Machine-learning estimates, not calculations

ZnTe in F-43m, Al on Zn's site next to a vacancy of Zn
functional: surrogate HSE06
pairing energy (Al_Zn[1+] + V_Zn[0] → (Al_Zn–V_Zn)[1+], positive = bound): 0.25 eV

cuprite dicopper oxide, I–Si defect pair (I_O–Si_Cu)
functional: ML-HSE06
pairing energy (I_O[1-] + Si_Cu[1+] → (I_O–Si_Cu)[0], positive = bound): 0.98 eV

monoclinic HfO2 in P21/c, W on Hf's site next to interstitial C
functional: ML-HSE06
pairing energy (W_Hf[2+] + Cᵢ[4+] → (W_Hf–Cᵢ)[6+], positive = bound): -1.64 eV

4H-silicon carbide, S–S defect pair (S_C–S_C)
functional: ML-estimated HSE06
pairing energy (Fermi energy at mid-gap, positive = bound): -1.72 eV

aluminum nitride, C–Cr defect pair (Cᵢ–Crᵢ)
functional: estimated HSE06
pairing energy (Cᵢ[1-] + Crᵢ[1+] → (Cᵢ–Crᵢ)[0], positive = bound): 2.7 eV

beta-silicon nitride, C–C defect pair (C_Si–C_Si)
functional: surrogate HSE06
pairing energy (C_Si[0] + C_Si[0] → (C_Si–C_Si)[0], positive = bound): 0.48 eV

cubic Sc2O3 in Ia-3, Br on O's site next to a vacancy of O
functional: ML-HSE06
pairing energy (neutral defects, positive = bound): 0.75 eV

cubic yttrium(III) oxide in Ia3̄, Co–F defect pair (Coᵢ–Fᵢ)
functional: estimated HSE06
pairing energy (Coᵢ[2+] + Fᵢ[1-] → (Coᵢ–Fᵢ)[1+], positive = bound): 0.85 eV

gallium antimonide, Ta–Zn defect pair (Ta_Ga–Zn_Ga)
functional: surrogate HSE06
pairing energy (neutral defects, positive = bound): 0.05 eV

gallium(III) nitride, S–Ti defect pair (S_N–Ti_Ga)
functional: surrogate HSE06
pairing energy (S_N[1+] + Ti_Ga[0] → (S_N–Ti_Ga)[1+], positive = bound): 0.29 eV

gallium(III) arsenide, B–Nb defect pair (B_Ga–Nb_Ga)
functional: surrogate HSE06
pairing energy (B_Ga[0] + Nb_Ga[1+] → (B_Ga–Nb_Ga)[1+], positive = bound): 0.03 eV

rutile stannic oxide in P4₂/mnm, Si–W defect pair (Si_Sn–W_Sn)
functional: ML-predicted HSE06
pairing energy (Si_Sn[0] + W_Sn[1+] → (Si_Sn–W_Sn)[1+], positive = bound): 0.24 eV

diamond (carbon), B–Nb defect pair (B_C–Nb_C)
functional: estimated HSE06
pairing energy (B_C[1-] + Nb_C[1+] + h⁺ → (B_C–Nb_C)[1+], positive = bound): 1.9 eV

rutile TiO2 in P42/mnm, Mn on Ti's site next to interstitial H
functional: ML-predicted HSE06
pairing energy (Mn_Ti[0] + Hᵢ[1+] → (Mn_Ti–Hᵢ)[1+], positive = bound): 0.05 eV

quartz-type germanium oxide, F–Fe defect pair (F_O–Feᵢ)
functional: ML-HSE06
pairing energy (F_O[1+] + Feᵢ[0] → (F_O–Feᵢ)[1+], positive = bound): 0.85 eV

h-boron nitride in P6₃/mmc, Ba–Cl defect pair (Ba_B–Cl_N)
functional: estimated HSE06
pairing energy (neutral defects, positive = bound): 4.32 eV